Calculated results with some random noise added

When Ga_Ta–V_Ta pair in TaC in Fm-3m (rock-salt) is calculated with approximate r2SCAN (remark: The lowest form has the vacancy as far from the guest as the definition allows, so they may repel, and be kept together only by the definition), the hopping barrier for long-range diffusion (in all three dimensions) is 4.51 eV. We ran approximate r2SCAN on sulfur migration by the interstitial mechanism in SiC in F-43m (3C, charge 0) (remark: r2SCAN's barrier changed by +0.32 eV from the smaller supercell to the larger, so it may not be converged in the cell's size) and found that its activation energy for migration (in all three dimensions) is 0.93 eV.